Machine-learning estimates (not simulated directly):

When Rb3InGe5O14H2 (space group Cc) is calculated with ML-r²SCAN, the m_h is 16.6 m_0.
We ran ML-r2SCAN+rVV10 on Tl2Hg2ZrI6 (space group C2/m) and found that its m_h is 0.60 m_0.
When C13H22O3 (space group P21) is calculated with ML-r2SCAN+rVV10, the m_h is 14.2 m_0.
When YGd7O12 (space group I212121) is calculated with ML-r²SCAN, the m_h is 6.2 m_0.
When Mn11H11FAg2OS (space group P-1) is calculated with ML-r2SCAN+rVV10, the m_h is 3.9 m_0.
We ran ML-r2SCAN+rVV10 on Ba3InP3 (space group Cmce) and found that its m_h is 1.01 m_0.
When Al2SiSe (space group I-42d) is calculated with ML-r2SCAN+rVV10, the m_h is 0.64 m_0.
We ran ML-r²SCAN on RuGaBa2O6 (space group Fm-3m) and found that its m_h is 2.70 m_0.
We ran ML-r2SCAN+rVV10 on PuLaH2O2 (space group P-1) and found that its m_h is 14.3 m_0.
We ran ML-r2SCAN+U on TiMnMg2O6 (space group R-3m) and found that its m_h is 2.96 m_0.
When PtI3 (platinum triiodide) (space group C2/c) is calculated with ML-r2SCAN+rVV10, the m_h is 1.58 m_0.
When NaRbGeF6 (space group P312) is calculated with ML-r²SCAN, the m_h is 40 m_0.
When Li2CaMgP2 (space group P3m1) is calculated with ML-r2SCAN+rVV10, the m_h is 0.56 m_0.
We ran ML-HSE06 with spin-orbit coupling where it matters, averaged at 300 K on BeSi3As2 (space group I-4m2) and found that its avg. m_h* at the HSE06 level is 0.35 m_0.
When UInRbCl6 (space group P-31c) is calculated with ML-r2SCAN+U, the m_h is 6.4 m_0.
We ran ML-HSE06 with spin-orbit coupling where it matters, averaged at 300 K, over all directions on InAgCaSe3 (space group Cm) and found that its avg. m_h* at the HSE06 level is 0.80 m_0.
When AgTl3Sr2O8 (space group R3) is calculated with ML-r²SCAN, the m_h is 5.0 m_0.
We ran ML-r²SCAN on CaYAgSe2S (space group Cmcm) and found that its m_h is 0.85 m_0.
When Ga3LiCl8 (space group C2/m) is calculated with ML-r2SCAN+rVV10, the m_h is 4.3 m_0.
We ran ML-r2SCAN+U+rVV10 on NiRb2O2 (space group I4/mmm) and found that its m_h is 10.3 m_0.
We ran ML-r2SCAN+rVV10 on Rb4CsP2Se4S11 (space group P4/nmm) and found that its m_h is 2.96 m_0.
We ran ML-r²SCAN on Hg2GdPrF10 (space group C2/c) and found that its m_h is 7.5 m_0.
We ran ML-r²SCAN on Na2U3O8(TeO3)2 (space group P-1) and found that its m_h is 4.4 m_0.
When Si22H10IBrF4 (space group R-3m) is calculated with ML-r2SCAN+rVV10, the m_h is 0.78 m_0.
When Al3Ga9O17 (space group R3m) is calculated with ML-r²SCAN, the m_h is 4.7 m_0.
We ran ML-r²SCAN on Pb2Cu3Zn5O12 (space group P-1) and found that its m_h is 4.3 m_0.
We ran ML-r2SCAN+rVV10 on Fr2AgAs (space group Cmcm) and found that its m_h is 1.61 m_0.
When LiAsTeO6 (space group P-31c) is calculated with ML-r²SCAN, the m_h is 4.6 m_0.
When InCsTe2 (space group C2/c) is calculated with ML-r2SCAN+rVV10, the m_h is 1.23 m_0.
When Si2Sb28Se36S7 (space group Pmn21) is calculated with ML-r2SCAN+rVV10, the m_h is 1.52 m_0.
When ordered ZnSn0.5Si0.5N2 (space group Pmn21) is calculated with ML-r2SCAN, averaged at 300 K, over all directions, the direction-averaged hole mass is 1.12 m_0.
We ran ML-r2SCAN+U on WNbSrCdO6 (space group F-43m) and found that its m_h is 1.37 m_0.